Surrogate-model predictions

compound & space group & system & method & migration barrier [eV] \\
\hline
titanium monocarbide & Fm-3m & vacancy-assisted diffusion of substitutional nickel on carbon sites, rock-salt & ML-r2SCAN & 4.59 \\
lanthanum aluminum oxide & R-3c & Mo_i diffusion, rhombohedral, q = +6 & ML-predicted r2SCAN & 3.5 \\
CdTe & F-43m & Cr migration by the interstitial mechanism, zinc-blende, charge +1 & ML-predicted r2SCAN & 0.57 \\
hafnium dioxide & P2_1/c & Ru_i diffusion, monoclinic, q = +2 & surrogate r2SCAN & 3.5 \\
GaAs & F-43m & Bi migration by the interstitial mechanism, zinc-blende, charge -1 & ML-HSE06 & 0.94 \\
titanium disilicide & Fddd & vacancy-assisted diffusion of substitutional carbon on titanium sites, C54 & ML-r2SCAN & 3.55 \\
carborundum & F-43m & In_i diffusion, 3C, q = +3 & surrogate HSE06 & 3.36 \\
zinc telluride & - & vacancy-assisted diffusion of substitutional rhenium on zinc sites, q = -1 & ML-predicted r2SCAN & 1.69 \\